Q: What does ML-HSE06 give for Be₂W₃O₈ (beryllium tungsten oxide) [P1]?
A: The estimated band gap is 2.22 eV.

Q: What does ML-HSE06 give for Ba₂RhP (barium rhodium phosphide) [Pnma]?
A: The estimated band gap is 0.00 eV.

Q: What does ML-HSEsol give for Sr₂CdO₂I₂ [I4/mmm]?
A: The estimated band gap is 3.04 eV.

Q: What does ML-HSE06 give for MgCo₃₂Si₁₅B₃ [P31m]?
A: The estimated band gap is 0.00 eV.

Task: estimate the ML-HSE06 result for BaHfWN₄ (barium hafnium tungsten nitride) [P2₁/m].
Answer: estimated band gap 3.10 eV

Q: What does ML-HSE06 give for Y₄P₂S₃ [Pnnm]?
A: The estimated band gap is 0.74 eV.

Task: estimate the ML-HSE06 result for MgZn3Te4 [Pmn21].
Answer: estimated band gap 2.54 eV

Q: What does ML-HSE06 give for Ca₁₁O₁₂ (calcium oxide) [P-1]?
A: The estimated band gap is 5.03 eV.

Q: What does ML-HSE06 give for CsH₂₇C₂₂O₃ [Pa-3]?
A: The estimated band gap is 5.29 eV.

Task: estimate the ML-HSE06+D3 result for LiBSe₂ [I-42d].
Answer: estimated band gap 2.97 eV

Q: What does ML-HSE06 give for Sr₂CaMg₅Sc₄Si₂O₁₈ [P2₁/c]?
A: The estimated band gap is 5.89 eV.

Task: estimate the ML-G0W0 with spin-orbit coupling result for RbIO3 [R32].
Answer: estimated band gap 5.24 eV

Task: estimate the ML-HSE06 result for K₄Ru₂OBr₁₀ [I4/mmm].
Answer: estimated band gap 1.42 eV

Task: estimate the ML-HSE06 result for Ga₆Sn₂PoTe₁₂ [P2].
Answer: estimated band gap 1.06 eV

Task: estimate the ML-HSE06 result for C₈H₁₀N₂O₂ [P2₁].
Answer: estimated band gap 4.92 eV

Task: estimate the ML-HSE06+D3 result for BiGaTe₃ (bismuth gallium telluride) [Pm].
Answer: estimated band gap 0.67 eV

Task: estimate the ML-HSE06 result for ReO3F [P2/c].
Answer: estimated band gap 4.70 eV

Task: estimate the ML-HSE06+D3 result for RbBi₂SbTe₂ [P-4m2].
Answer: estimated band gap 0.27 eV

Q: What does ML-HSE06 give for Ac₄FeAl₃O₁₂ (actinium iron aluminum oxide) [Im-3m]?
A: The estimated band gap is 3.87 eV.

Q: What does ML-DD-r2SCANH with spin-orbit coupling give for TlZn2InTe4 [I-42m]?
A: The estimated band gap is 1.33 eV.

Task: estimate the ML-HSE06 result for NaPbBi7Si6O24 [P3].
Answer: estimated band gap 4.29 eV

Task: estimate the ML-G0W0 with spin-orbit coupling result for Mg₄CdSe₅ (magnesium cadmium selenide) [R-3].
Answer: estimated band gap 2.76 eV

Q: What does ML-HSE06 give for CaAl₂F₈ (calcium aluminum fluoride) [C2/m]?
A: The estimated band gap is 9.58 eV.

Task: estimate the ML-HSE06 result for InAl₃S₆ (indium aluminum sulfide) [I4₁/amd].
Answer: estimated band gap 2.47 eV